{"compound": "Mg3In2S6", "space_group": "P-3m1", "method": "ML-r²SCAN", "mean electron effective mass [electron masses]": 0.264}
{"compound": "KLiTiSe3", "space_group": "C2/c", "method": "ML-r²SCAN", "mean electron effective mass [electron masses]": 1.34}
{"compound": "Fe3Mg2SrSi6O18", "space_group": "No. 14", "method": "ML-r2SCAN+U", "mean electron effective mass [electron masses]": 0.96}
{"compound": "Sr2LaTiMnVN7", "space_group": "P-1", "method": "ML-r2SCAN, without spin-orbit coupling, over all directions", "mean electron effective mass [electron masses]": 2.02}
{"compound": "Mo3ZrMgO12", "space_group": "No. 33", "method": "ML-r²SCAN", "mean electron effective mass [electron masses]": 2.24}
{"compound": "Na6PO5Cl", "space_group": "No. 216", "method": "ML-r²SCAN", "mean electron effective mass [electron masses]": 0.48}
{"compound": "Ta2CsFrCl10", "space_group": "No. 148", "method": "ML-r2SCAN+rVV10", "mean electron effective mass [electron masses]": 7.6}
{"compound": "Co4Mg4Te7Se", "space_group": "No. 43", "method": "ML-r2SCAN+rVV10", "mean electron effective mass [electron masses]": 3.6}
{"compound": "Ge11H20AuClN4O", "space_group": "No. 2", "method": "ML-r2SCAN+rVV10", "mean electron effective mass [electron masses]": 1.19}
{"compound": "NaPtS2O8", "space_group": "No. 12", "method": "ML-r²SCAN", "mean electron effective mass [electron masses]": 4.3}
{"compound": "Sn8Ca3P14", "space_group": "No. 14", "method": "ML-r²SCAN", "mean electron effective mass [electron masses]": 0.60}
{"compound": "scheelite CrErO4", "method": "ML-r2SCAN+U", "mean electron effective mass [electron masses]": 2.43}
{"compound": "Be2ZnSe3", "space_group": "No. 43", "method": "ML-r²SCAN", "mean electron effective mass [electron masses]": 0.39}
{"compound": "Ga8AuCu7O16", "space_group": "No. 12", "method": "ML-HSE06 with spin-orbit coupling where it matters, over all directions", "mean electron effective mass [electron masses]": 0.56}
{"compound": "LaCo3O6", "space_group": "No. 2", "method": "ML-r2SCAN+U", "mean electron effective mass [electron masses]": 3.9}
{"compound": "Cd7H12O10PbS", "space_group": "No. 2", "method": "ML-r2SCAN+rVV10", "mean electron effective mass [electron masses]": 0.47}
{"compound": "WAl15O11F29", "space_group": "No. 167", "method": "ML-r²SCAN", "mean electron effective mass [electron masses]": 21.1}
{"compound": "K2NaCsAs2", "space_group": "Ibam", "method": "ML-r2SCAN+rVV10", "mean electron effective mass [electron masses]": 0.45}
{"compound": "Mg2Na3SbS6", "space_group": "No. 12", "method": "ML-r2SCAN+rVV10", "mean electron effective mass [electron masses]": 0.75}
{"compound": "P12H7Br2N", "space_group": "No. 4", "method": "ML-r2SCAN+rVV10", "mean electron effective mass [electron masses]": 2.69}
{"compound": "TlPS4", "space_group": "No. 82", "method": "ML-r²SCAN", "mean electron effective mass [electron masses]": 0.58}
{"compound": "NiK2Cl2F2", "space_group": "No. 12", "method": "ML-r2SCAN+U", "mean electron effective mass [electron masses]": 10.4}
{"compound": "SnBrF", "space_group": "No. 33", "method": "ML-r²SCAN", "mean electron effective mass [electron masses]": 0.74}
{"compound": "CdMg3O4", "space_group": "No. 8", "method": "ML-r²SCAN", "mean electron effective mass [electron masses]": 0.34}
{"compound": "Al26InP27", "space_group": "No. 216", "method": "ML-r²SCAN", "mean electron effective mass [electron masses]": 0.40}
{"compound": "C16H13NO7Zn", "space_group": "No. 2", "method": "ML-r2SCAN+rVV10", "mean electron effective mass [electron masses]": 7.3}
{"compound": "C17H10FTa3O2", "space_group": "No. 2", "method": "ML-r2SCAN+rVV10", "mean electron effective mass [electron masses]": 6.0}
{"compound": "C12H8FeN4S2", "space_group": "No. 15", "method": "ML-r2SCAN+rVV10", "mean electron effective mass [electron masses]": 4.2}
{"compound": "Ge2MoO6", "space_group": "R-3c", "method": "ML-r²SCAN", "mean electron effective mass [electron masses]": 5.6}
{"compound": "Sc2CaTe4", "space_group": "No. 74", "method": "ML-r2SCAN+rVV10", "mean electron effective mass [electron masses]": 0.46}
{"compound": "V2BeU2Sr3O15", "space_group": "No. 11", "method": "ML-r2SCAN+rVV10", "mean electron effective mass [electron masses]": 34}
{"compound": "ScY3S6", "space_group": "No. 58", "method": "ML-r²SCAN", "mean electron effective mass [electron masses]": 0.57}